A fitted model's guesses for real and hypothetical materials (not simulated directly)

ML-r2SCAN+rVV10 with HSE06 band edges gives V_S in sodium neptunium sulfide (Na₂NpS₃) (space group No. 12) (remark: further charges may be stable) a (1+/0) thermodynamic transition level above the valence band edge of 2.0 eV. ML-HSE06 gives Al_Zn in zinc sulphide (ZnS) (space group No. 216) (remark: further charges may be stable) a (1+/0) thermodynamic transition level above the valence band edge of 3.4 eV. ML-DD-RSH-CAM gives As on In's site in InAs (space group P63mc) (remark: further charges may be stable) a (1+/0) thermodynamic transition level above the valence band edge of 0.5 eV. ML-HSE06 predicts that O vacancy in TlAgSi2O6 (space group C2/c) (remark: further charges may be stable) has a (1+/0) thermodynamic transition level above the valence band edge of 1.2 eV. ML-r2SCAN with HSE06 band edges gives Cuᵢ in copper chromium oxide (Cu₆CrO₈) (space group No. 200) (remark: further charges may be stable) a (1+/0) thermodynamic transition level above the valence band edge of 1.7 eV. ML-r2SCAN with HSE06 band edges gives V_O in La₃AcSi₄O₁₃ (space group No. 2) (remark: further charges may be stable) a (1+/0) thermodynamic transition level above the valence band edge of 2.4 eV. ML-DD-RSH-CAM gives Ag vacancy in Ag3CuS2 (space group I41/amd) (remark: further charges may be stable) a (1+/0) thermodynamic transition level above the valence band edge of 0.0 eV. ML-HSE06 predicts that Hᵢ in platinum tin selenide (PtSnSe) (space group No. 29) (remark: further charges may be stable) has a (1+/0) thermodynamic transition level above the valence band edge of 0.6 eV.